# Values estimated by a neural network for possibly hypothetical materials

compound	space group	system	theory	ionization energy [eV]
Sr$_{4}$SeS$_{3}$	C2/m	(100) surface, from the bulk band edges	ML-HSE06	5.19
CdCs$_{2}$Br$_{4}$	Pnma	(010) surface, from the bulk band edges	ML-HSE06	7.26